Neural-network predictions for materials that may not exist (not simulated directly)

[an ML model of a dielectric-dependent hybrid + spin-orbit coupling] LaAlO3/BiGa0.25Sc0.75O3 on LaAlO3(001) (remark: this method failed a lab check): valence band discontinuity ΔE_v (positive if higher in LaAlO3) = -1.32 eV
[ML-r2SCAN+rVV10] MAX-phase Ti2GaN(0001) on top of rhombohedral RbNdS2(0001) (remark: this method failed a lab check): separation work = 0.28 J/m²
[ML-r2SCAN with HSE06 band edges] tetragonal AgCuCdSiS4 (I-4), As_{S} (remark: further charges may be stable): ε(0/-) − E_v = 1.22 eV
[ML-r2SCAN+rVV10] Ag4HgGe2S7 (Cc): rigidity modulus = 14.0 GPa
[ML-r²SCAN] ReSi contact on AlN(000-1): interfacial energy γ = 2.26 J/m²
[ML-r²SCAN] hexagonal Ba2CaAl9Ag6(20-21) slab (P6/mmm): E_surf = 0.89 J/m²
[ML-r2SCAN+U] tetragonal NiAlTeO6 (P4_2nm): hole effective mass m_h* = 2.10 m_e
[ML-r2SCAN+rVV10] triclinic C36H28CuN2O2 (P-1): hole effective mass m_h* = 13.3 m_e